compound	space group	theory	result
InN(11$\bar{2}$0) covered by Tb$_{2}$O$_{2}$Te(103)	-	ML-r2SCAN+rVV10	interface dipole (ID) -0.65 eV
Ti2MgSbO6	C2/m	ML-DFT-HSE06	predicted lowest direct bandgap 1.32 eV
Ti(IO3)4	P-1	ML-DFT-r2SCAN	below-bandgap Fresnel reflectance 0.138
RbCeZnTe$_{3}$	Cmcm, no. 63	ML-r2SCAN+rVV10 shifted to the HSE06 gap	η$_{max}$ of an ideal 0.5 μm thick solar cell (direct transitions only) 5.1 %